Learned estimates of DFT results for known or invented materials.

When B1 Br1 O4 Te1 in C2/m, No. 12 is calculated with ML-r2SCAN+rVV10, the estimated smallest valence-to-conduction band separation at the same k-point is 2.5 eV. When Ag2 S4 Sb1 Y1 in P2/m, No. 10 is calculated with ML-r2SCANh, the estimated smallest valence-to-conduction band separation at the same k-point is 1.8 eV. When La1 Se6 Tl3 in P2$_1$/m, No. 11 is calculated with ML-r²SCAN, the estimated smallest valence-to-conduction band separation at the same k-point is 0.6 eV. When C16 Ge1 Si15 in Pm, No. 6 is calculated with ML-r2SCAN+rVV10, the estimated smallest valence-to-conduction band separation at the same k-point is 3.2 eV. We ran ML-optB88-vdW on Mg2InTaO6 in R3 and found that its estimated smallest valence-to-conduction band separation at the same k-point is 4.1 eV. When In8 S7 Se15 W7 in C2/m, No. 12 is calculated with ML-r²SCAN, the estimated smallest valence-to-conduction band separation at the same k-point is 0.8 eV. When Mo8 N15 P3 S6 Y4 in Pmma, No. 51 is calculated with ML-r2SCAN+rVV10, the estimated smallest valence-to-conduction band separation at the same k-point is 0.7 eV. We ran ML-HSE on H2 K4 S1 in I-42d, No. 122 and found that its estimated smallest valence-to-conduction band separation at the same k-point is 4.4 eV. We ran ML-HSE06+D3 on Al2 Rb1 Sb1 Te2 in P4$_2$/mmc, No. 131 and found that its estimated smallest valence-to-conduction band separation at the same k-point is 1.6 eV. We ran ML-r2SCAN+rVV10 on Ga1 La3 Mg1 Te7 in P6$_3$, No. 173 and found that its estimated smallest valence-to-conduction band separation at the same k-point is 1.5 eV. When Br22 Nb4 Xe1 in P1, No. 1 is calculated with ML-HSE, the estimated smallest valence-to-conduction band separation at the same k-point is 2.1 eV. When Ag7 F32 Ti1 Y8 in P1, No. 1 is calculated with ML-HSE, the estimated smallest valence-to-conduction band separation at the same k-point is 2.0 eV.